Al(111) on Ta2C(01−12) (anti-CdI2 structure) / ML-r2SCAN+rVV10 (remark: this method failed a lab check) / ideal work of separation 3.33 J/m²
film of Ga(010) on C40-structured VSi2(0001) / ML-r2SCAN+rVV10 (remark: this method failed a lab check) / ideal work of separation 2.20 J/m²
film of Li(110) on lithium niobate-structured LiTaO3(10−10) / ML-r2SCAN+rVV10 (remark: this method failed a lab check) / ideal work of separation 1.36 J/m²
film of Cu(001) on TiAl-terminated antiperovskite-structured Ti3AlC(001) / ML-r2SCAN+rVV10 (remark: this method failed a lab check) / ideal work of separation 3.21 J/m²
Ni(111) on TiC(001) (rock salt structure) / ML-r2SCAN+rVV10 (remark: this method failed a lab check) / ideal work of separation 3.44 J/m²
Ni(001) on NiSi(011) (MnP structure) / ML-r2SCAN+rVV10 (remark: this method failed a lab check) / ideal work of separation 4.10 J/m²
film of Zn(0001) on GeO2(100) (rutile type) / ML-r2SCAN+rVV10 (remark: this method failed a lab check) / ideal work of separation 0.44 J/m²
CuZn(110) on ZnO(11−20) (wurtzite structure) / ML-r2SCAN+rVV10 (remark: this method failed a lab check) / ideal work of separation 1.27 J/m²
film of Mo(110) on Co2Si-structured Ni2Si(100) / ML-r2SCAN+rVV10 (remark: this method failed a lab check) / ideal work of separation 4.44 J/m²
Au(111) on TiO2-ended BaTiO3(001) (cubic perovskite structure) / ML-r2SCAN+rVV10 (remark: this method failed a lab check) / ideal work of separation 0.86 J/m²
Hf(0001) on Mo2N(001) (anti-anatase structure) / ML-r2SCAN+rVV10 (remark: this method failed a lab check) / ideal work of separation 4.40 J/m²
film of CuAu(101) on Ga2O3(01−12) (corundum type) / ML-r2SCAN+rVV10 (remark: this method failed a lab check) / ideal work of separation 1.24 J/m²
Ba(110) on RuO2(110) (rutile structure) / ML-r2SCAN+rVV10 (remark: this method failed a lab check) / ideal work of separation 3.25 J/m²
film of Cd(0001) on orthorhombic perovskite-structured NaTaO3(120) / ML-r2SCAN+rVV10 (remark: this method failed a lab check) / ideal work of separation 0.35 J/m²
Nb(110) on Pt2Si(101) (ThH2 structure) / ML-r2SCAN+rVV10 (remark: this method failed a lab check) / ideal work of separation 3.88 J/m²
Bi(0001) on Al-ended V2AlC(0001) (211 MAX structure) / ML-r2SCAN+rVV10 (remark: this method failed a lab check) / ideal work of separation 0.83 J/m²
film of Ga(010) on Ti-terminated aluminium diboride-structured TiB2(0001) / ML-r2SCAN+rVV10 (remark: this method failed a lab check) / ideal work of separation 3.80 J/m²
film of Cd(0001) on Al2O3(11−20) (corundum type) / ML-r2SCAN+rVV10 (remark: this method failed a lab check) / ideal work of separation 0.55 J/m²
film of Pd(001) on B-type pentoxide-structured Ta2O5(100) / ML-r2SCAN+rVV10 (remark: this method failed a lab check) / ideal work of separation 1.17 J/m²
film of CuPd(110) on Ti-terminated Mn5Si3-structured Ti5Si3(0001) / ML-r2SCAN+rVV10 (remark: this method failed a lab check) / ideal work of separation 3.96 J/m²
film of Pt(001) on Ti-terminated Mn5Si3-structured Ti5Si3(10−11) / ML-r2SCAN+rVV10 (remark: this method failed a lab check) / ideal work of separation 5.53 J/m²
film of Rh(001) on rock salt-structured TiC(001) / ML-r2SCAN+rVV10 (remark: this method failed a lab check) / ideal work of separation 3.97 J/m²
film of CoAl(110) on MnP-structured NiGe(210) / ML-r2SCAN+rVV10 (remark: this method failed a lab check) / ideal work of separation 2.77 J/m²
film of Ir(111) on Ca-terminated orthorhombic perovskite-structured CaSnO3(010) / ML-r2SCAN+rVV10 (remark: this method failed a lab check) / ideal work of separation 1.13 J/m²